Please note that all values here are machine-learned estimates of the indicated method's results, not actual calculations or measurements. Some random noise has been added.

Entry for a substitutional W atom next to O on a host lattice site in silicon: ML-estimated HSE06 neutral-state binding energy = 2.7 eV.
The predicted interfacial segregation energy (energy at the preferred interface site, taking the semiconductor interior as zero) for amorphous TaYO4 on Si(001) with a single Zn interstitial at the interface (remark: an idealized interface; a learned potential made the glass), using ML-estimated r2SCAN, is -1.1 eV.
The pairing energy (isolated neutral defects minus neutral pair, positive if bound) for Al2O3 (R-3c) with a single Ta interstitial sitting right next to an interstitial Nb atom, according to ML-estimated HSE06, is 1.3 eV.
The trapping energy (energy released when the neutral cluster binds one more neutral interstitial) obtained with ML-estimated HSE06 for the complex formed when a single S interstitial joins the vacancy-dopant cluster Ge4V in Si (Fd-3m) is about 4.0 eV.
At the ML-estimated HSE06 level, the neutral-interstitial binding energy for a single Cl interstitial attached to the vacancy-dopant cluster S4V in Si (Fd-3m) is about 2.0 eV.
ML-estimated r2SCAN | a single Te atom replacing Si sitting between the amorphous Y0.8Sr0.2O1.4 film and the Si(001) surface (remark: an idealized interface; a learned potential made the glass) | segregation energy (dopant energy at the best interface site minus that inside the semiconductor) | -0.6 eV
For the 1NN complex of an extra Nb atom on the monolayer with a vacant Mo site in monolayer MoTe2, we find the ML-estimated HSE06 binding energy (neutral pair relative to its separate neutral parts, positive if bound) to be 4.3 eV.
In this work, the dopant segregation energy (positive if the dopant prefers the semiconductor interior to every interface site) for the W/SiGe(001) interface with the Sc interstitial (remark: an idealized interface) at the ML-estimated r2SCAN level is about -2.6 eV.
In the case of one Hf atom in an interstitial position at the SiGe(110) face beneath a layer of NbGe2 (CrSi2 type) (remark: an idealized interface), the segregation energy (dopant energy at the best interface site minus that inside the semiconductor) from ML-estimated r2SCAN is -3.23 eV.
At the ML-estimated HSE06 level, the defect binding energy (pair and separate parts all uncharged, positive means bound) for interstitial B immediately neighbouring Ti occupying one Ga site in GaAs is 1.2 eV.
The ML-estimated r2SCAN segregation energy (dopant energy at the best interface site minus that inside the semiconductor) for an interstitial Mo atom at the plane of contact between amorphous Sc0.9Hf0.1O1.55 and Si(001) (remark: an idealized interface; a learned potential made the glass) is 0.19 eV.
The ML-estimated HSE06 result for the binding energy (energy released when two neutral defects form a neutral pair) of the 1NN complex of Te substituting for Sb with Pd at an interstitial site in zinc-blende GaSb is 0.6 eV.
